Output of a DFT surrogate for real and hypothetical materials.

AcC₃N₅ (space group Pmmn) by ML-r²SCAN+rVV10 -> volume 14.4 Å³ per atom
PtNi₂ (space group P3̄m1) by ML-r²SCAN -> volume 12.3 Å³ per atom